tetragonal Nd2MgGe2 (P4/mbm) was studied in ML-r²SCAN, where its formation energy equals -0.84 eV per atom.
Within ML-r²SCAN, a-HfO2 with a Si3Hf metal gate (remark: a learned potential made the glass) is found to have a unrelaxed work of separation of 1.83 J/m².
Within ML-r²SCAN, monoclinic LaCu3As2 (C2/m) is found to have a bulk modulus of 96 GPa.
SiSn2Te3 (P213) was studied in ML-GW (G0W0@r2SCAN), where its predicted band gap equals 1.23 eV.
ErAs on Si(111) was studied in ML-r2SCAN with HSE06 band edges (remark: this method failed a lab check; 4f levels left out), where its electron barrier equals 0.38 eV.
Within ML-r²SCAN, monoclinic Na3Li8Er3O10(2 0 1) (C2/c) is found to have a surface energy of 0.85 J/m².
Within ML-r²SCAN, monoclinic TiSi17N24(1 0 1) (Pm) is found to have an ionization energy of 5.75 eV.
CaCdTi2O6 (Pm) was studied in ML-r2SCANh, where its formation energy equals -3.01 eV per atom.